Estimates, from a fitted model

Columns: ML-estimated lattice parameter [Å]; ML-estimated melting point [K]; ML-estimated average atomic volume [Å³]; ML-estimated Debye temperature θ_D [K]; ML-estimated coefficient of linear thermal expansion [ppm/K]
CdCo₃Ta (Pm-3m) = 4.211, 1500, 13.51, 357, 10.0
Na₀.₁₂Li₀.₄₈Sn₂P₂ (R-3m) = 7.53, 890, 23.6, 274, 13.6
Cr₀.₆₄Mo₀.₃₆B₂ (P6/mmm) = 3.068, 2400, 8.04, 834, 9.0
LaSmRu4 (Fd-3m) = 7.83, 1600, 18.74, 176, 8.6
K₂O₃Zn₂ (P4₃2₁2) = 7.82, 1300, 15.78, 344, 17.4
ZrGd₀.₁₁₂As₁.₂₈₈Se₀.₅ (P4/nmm) = 5.028, 1900, 20.2, 320, 10.8
Ni₀.₅Pt₀.₅H (Fm-3m) = 3.832, 1000, 7.64, 326, 13.0
Pd₀.₆Ir₀.₄ (Fm-3m) = 3.920, 1900, 14.34, 349, 9.1
Br₃C₈CsO₆ (Pm-3m) = 8.43, 540, 18.10, 178, 28.7
DyKTe₄ (P4/nbm) = 6.87, 1200, 33.8, 178, 21.2
CoFe₄N₂Si (I4/mcm) = 5.314, 1500, 10.10, 478, 11.6
As₂Ca₂Mn₃O₂ (I4/mmm) = 4.016, 1600, 16.37, 297, 15.4
NaCeH₉C₆O₈ (P2₁3) = 9.87, 600, 10.36, 347, 19.3
BBrCuS (P4/nmm) = 4.340, 840, 18.96, 249, 13.1
AgF₆Ir (R-3) = 5.664, 560, 14.66, 168, 21.6
KTlO2 (R-3m) = 3.516, 1400, 15.70, 287, 16.0